Estimated by a model fitted to DFT

o-HfO2 in Pca21, N_i defect immediately neighbouring a single Re atom replacing Hf by ML-estimated HSE06 (remark: shallow levels aren't counted) => E(+2/+1) − E_VBM 2.7 eV
w-AlN, Li in place of one Al atom paired with a Co_i interstitial by ML-predicted HSE06 (remark: shallow levels aren't counted) => transition level above valence band (+2/+1) 0.75 eV
4H-SiC, first-neighbour pair formed by N occupying one C site and an interstitial Be atom by ML-estimated HSE06 (remark: shallow levels aren't counted) => thermodynamic charge transition level (+3/+1) from the valence band 1.23 eV
zinc-blende SiGe in F-43m, Co on the Ge site paired with a F_i interstitial, an ordered alloy by surrogate HSE06 (remark: shallow levels aren't counted) => thermodynamic charge transition level (-1/-2) from the valence band 1.07 eV
monoclinic ZrO2, Si on O's site next to a vacancy of O by ML-predicted HSE06 (remark: shallow levels aren't counted) => thermodynamic charge transition level (+6/+4) from the valence band 2.46 eV
fluorite CaF2, complex of Ga on the Ca sublattice and a single P atom replacing Ca at nearest-neighbour separation by ML-predicted HSE06 (remark: shallow levels aren't counted) => location of ε(+2/0) above the valence band edge 5.9 eV
α-Al2O3, extra F atom between lattice sites and Ta on the Al sublattice side by side by estimated HSE06 (remark: shallow levels aren't counted) => 0/-1 level relative to the VBM 6.31 eV
sphalerite (ZnS), Ba-on-Zn substitution next to Ag substituting for Zn by estimated HSE06 (remark: shallow levels aren't counted) => ε(+1/0) above the valence band maximum 0.09 eV
wurtzite GaN, Cd on Ga's site next to Zn on Ga's site by surrogate HSE06 (remark: shallow levels aren't counted) => E(0/-1) − E_VBM 0.43 eV
Hf0.5Zr0.5O2 in hafnia's polar orthorhombic form, with Hf and Zr in alternate (001) planes, Ag substituting for Zr paired with substitutional Sc on the Hf sublattice by estimated HSE06 (remark: shallow levels aren't counted) => -3/-4 level relative to the VBM 2.06 eV
rock-salt MgO, S substituting for O beside substitutional Nb on the Mg sublattice by ML-estimated HSE06 (remark: shallow levels aren't counted) => ε(+3/+2) above the valence band maximum 2.54 eV
bixbyite Y2O3, nearest-neighbor pair of a N interstitial and substitutional W on the Y sublattice by surrogate HSE06 (remark: shallow levels aren't counted) => transition level above valence band (+2/+1) 2.48 eV
diamond cubic Si in Fd-3m, tellurium atom occupying a silicon site paired with interstitial beryllium by ML-predicted HSE06 (remark: shallow levels aren't counted) => transition level above valence band (+2/+1) 0.81 eV
α-quartz SiO2, complex of Sb in place of one Si atom and Y in place of one Si atom by ML-predicted HSE06 (remark: shallow levels aren't counted) => location of ε(+2/+1) above the valence band edge 0.32 eV
zinc-blende GaAs, Li at an interstitial site and interstitial H side by side by estimated HSE06 (remark: shallow levels aren't counted) => +2/0 level relative to the VBM 0.39 eV
diamond-cubic Ge in Fd-3m, substitutional In on the Ge site adjacent to Ag on the Ge sublattice by ML-estimated HSE06 (remark: shallow levels aren't counted) => transition level above valence band (-1/-2) 0.5 eV